Output of a DFT surrogate for real and hypothetical materials (not simulated directly):

## CaPdSn2 (Cmcm, orthorhombic)
ML-r2SCAN results
(ρλ)_max (worst transport axis): 21 ×10⁻¹⁶ Ω m²

## CaRhIrGe2 (P4/nmm, tetragonal)
ML-r2SCAN results
(ρλ)_max (worst transport axis): 43 ×10⁻¹⁶ Ω m²